Values estimated by a neural network (not calculations).

Task: estimate the ML-r²SCAN+rVV10 result for HfN (100)/PbI$_2$ monolayer.
Answer: W$_{ad}$ (unrelaxed) 1.74 J m-2